Estimated by a model fitted to DFT

Q: What does ML-estimated r²SCAN+rVV10 give for a film of Ti5Se4(110) on CaHBr(001) (remark: this method failed a lab check: work of separation)?
A: The ideal work of separation is 0.26 J/m^2.